Surrogate-model predictions

| compound | method | remark | result |
|---|---|---|---|
| film of rhombohedral BaNiF6(11-20) on α-CdP2(110) | surrogate r2SCAN+rVV10 | - | work of separation per unit area 1.01 J/m^2 |
| film of tetragonal HfO2(001) on rhombohedral NaLuS2(10-14) | surrogate r2SCAN+rVV10 | - | work of separation per unit area 0.68 J/m^2 |
| film of orthorhombic Pd2B(010) on cubic GaN(110) | surrogate r2SCAN+rVV10 | this method failed a lab check: work of separation | work of separation per unit area 2.53 J/m^2 |
| Pnma SrH2(001) on P63/mmc BaAgSb(10-12) | surrogate r2SCAN+rVV10 | - | work of separation per unit area 0.68 J/m^2 |
| film of tetragonal Nb5Se4(100) on L21 Co2FeAl(111) | surrogate r2SCAN+rVV10 | - | work of separation per unit area 2.6 J/m^2 |
| VSi2(0001) (C40 structure)/CuPd(110) interface | surrogate r2SCAN+rVV10 | this method has passed no lab check, and failed one on pairs that react | interface separation energy 3.86 J/m^2 |
| film of tetragonal FeNi(101) on rhombohedral MoS2(0001) | surrogate r2SCAN+rVV10 | this method failed a lab check: work of separation | work of separation per unit area 1.25 J/m^2 |
| film of orthorhombic PtSi(100) on L10 MnPt(001) | surrogate r2SCAN+rVV10 | - | work of separation per unit area 3.55 J/m^2 |